Predictions of a model fitted to DFT for known or invented materials

Sn2RuAg (space group P4/nmm)
functional: ML-PBEsol + spin-orbit coupling
room-temperature resistivity: 21 uOhm cm

SnZn6Ba5Li5K6RbF36 (space group Cm)
functional: ML-r2SCAN0
E_f: -3.3 eV per atom

I41md NbAs(101) on I4/mmm Ca4P2O(001)
functional: ML-r2SCAN+rVV10 with HSE06 band edges
remark: this method failed a lab check
electron barrier height: 0.5 eV

hexagonal BeO(0001)A/trigonal CaMg2N2(0001) heterostructure
functional: ML-r2SCAN+rVV10 with HSE06 band edges
VBM of the film relative to the substrate: -3.8 eV

CrZn3HfSi6O4 (space group P-3m1)
functional: ML-r2SCAN
shear modulus: 57 GPa

La2BaS4 (space group P-1)
functional: ML-r2SCAN+rVV10
bulk modulus: 55 GPa

cubic InAs(110) with a hexagonal Ru(10-10) overlayer
functional: ML-r2SCAN+rVV10
remark: this method failed a lab check
interfacial work of separation: 2.7 J/m²

MgLi2Cl4(100) (space group Fd-3m)
functional: ML-r2SCAN
VBM depth below vacuum: 7.9 eV

MnPoO3 (space group P21/c), migration of the Mn interstitial, ion charge: 2, path: the easiest
functional: ML-HSE06 on a learned potential's paths
migration energy barrier: 1.1 eV

PbTiO3/SrZrO3 heterostructure (substrate: NdGaO3(001))
functional: an ML model of a dielectric-dependent hybrid + spin-orbit coupling
remark: this method failed a lab check
CBM of the second layer relative to the first layer: 2.0 eV

Cu2MnP2O8 (space group P1)
functional: ML-r2SCAN+U
E_f: -2.0 eV per atom

SnVRh6 (space group P4/mmm)
functional: ML-r2SCAN
bare plasma frequency ωpl: 4.7 eV

amorphous 26.3Al2O3·25.4Nb2O5·17.8In2O3·30.5SiO2
functional: ML-r2SCAN
remark: a learned potential made the glass
static dielectric constant: 12

SrZn2F6 (space group Pnma), (302) surface
functional: ML-r2SCAN
VBM depth below vacuum: 7.5 eV

amorphous SiO2/HfO2 stack with an oxide layer whose cations are 50% lithium and 50% gadolinium
functional: ML-r2SCAN
remark: a learned potential made the glass; this method failed a lab check; the HfO2 is largely crystalline
shift in threshold voltage: -0.70 V

amorphous Si64W36 oxide
functional: ML-r2SCAN+rVV10
remark: a learned potential made the glass
formation energy: -2.6 eV per atom

NbLaNaKO5 (space group P4/nmm), Sm replacing K
functional: ML-DD-RSH-CAM
remark: further charges may be stable; 4f levels left out
(+/0) CTL above the VBM: 6.0 eV

ZrBaO3 (space group I4/mcm), F replacing O
functional: ML-HSE06
remark: further charges may be stable
(+/0) CTL above the VBM: 4.8 eV

Zr85W15 amorphous alloy
functional: ML-r2SCAN
remark: a learned potential made the glass; the modulus is about 15% above a fully relaxed glass's
Young's modulus of elasticity: 69 GPa

NaBiS2O8 (space group P21/m)
functional: ML-r2SCAN+rVV10
shear modulus: 22 GPa

Sn6AgGaV2(223) (space group Cmmm)
functional: ML-r2SCAN
work function: 4.2 eV

LaBTi (space group P-62m)
functional: ML-r2SCAN+rVV10
bulk modulus: 77 GPa

a-Zr18Si68H14 (mass density 2.144 g cm⁻³)
functional: ML-r2SCAN
remark: a learned potential made the glass
static dielectric constant: 17

Fe3Bi3BaSiO12 (space group R3)
functional: ML-r2SCAN+U and HSE06
high-frequency relative permittivity: 5.1

BiRbS2 (space group P21/c)
functional: ML-HSE06
high-frequency relative permittivity: 5.5

hexagonal MoS2(0001) with an orthorhombic MgSiN2(100) overlayer
functional: ML-r2SCAN+rVV10
remark: this method failed a lab check
interfacial work of separation: 0.4 J/m²

RbBSe3 (space group P21/c), B vacancy
functional: ML-HSE06
remark: further charges may be stable
(0/-) CTL above the VBM: 0.8 eV

VSr2N3(001) (space group C2/c), from the bulk band edges
functional: ML-r2SCAN
VBM depth below vacuum: 4.2 eV

cubic BaSe(100)/cubic Ge(100) heterostructure, lattice match 2
functional: ML-r2SCAN+rVV10 with HSE06 band edges
VBM of the film relative to the substrate: -2.0 eV

tetragonal InGaP2(001) [zincblende (100)]/tetragonal CuGaSe2(110) heterostructure
functional: ML-r2SCAN+rVV10 with HSE06 band edges
VBM of the film relative to the substrate: -0.1 eV

Ti3KS3 (space group P63/m)
functional: ML-r2SCAN
predicted energy gap: 0.0 eV

Al(111) on NbN(001) (rock salt structure)
functional: ML-r2SCAN+rVV10
remark: this method failed a lab check
interfacial work of separation: 1.7 J/m²